This document contains no calculations or measurements, only machine-learned estimates of what each named method would give. Some random noise has been added.

The dopant segregation energy that ML-estimated r2SCAN meta-GGA assigns to tellurium on the Si sublattice placed at the niobium pentoxide-on-silicon(001) interface (remark: an idealized interface; a learned potential made the glass) is -0.97 eV.
Result for the nickel interstitial placed at the osmium (hcp)-on-silicon(110) interface (remark: an idealized interface), ML-estimated r2SCAN meta-GGA level, energy of segregation (dopant at the optimal interface site minus dopant in the semiconductor): -1.58 eV.
Applied to interstitial molybdenum at the interface of silicon(001) with an overlayer of Ni5Ga3 (remark: an idealized interface), ML-estimated r2SCAN meta-GGA gives the bulk-to-interface transfer energy (dopant energy at the best interface site minus that in the semiconductor) as -2.6 eV.
The ML-estimated r2SCAN meta-GGA value of the interfacial dopant segregation energy for the manganese interstitial at the thulium/SiGe(001) interface (remark: an idealized interface) is -2.0 eV.
What does ML-estimated r2SCAN meta-GGA give for the segregation energy (dopant energy at the best interface site minus that inside the semiconductor) of one carbon atom in an interstitial position at the buried interface of lutetium-covered silicon(110) (remark: an idealized interface)? about -3.0 eV.
